Properties predicted by machine learning for known or invented materials

CrN (100) (Fm-3m) covered by Pt₂Si₃ (0001) (P6₃/mmc); ML-r2SCAN+rVV10 with HSE06 band edges (remark: this method failed a lab check); electron barrier: 0.41 eV
PbS (100) (Fm-3m) covered by TaMoN (001) (P4/nmm); ML-r2SCAN+rVV10 with HSE06 band edges (remark: this method failed a lab check); electron barrier: -0.68 eV